Output of a DFT surrogate

| formula | functional | remark | Young's modulus [GPa] |
|---|---|---|---|
| amorphous Ca₂₄.₁La₁₈.₄Si₄.₇O₃₅.₉N₁₆.₉ | ML-r²SCAN+rVV10 | a learned potential made the glass | 72 |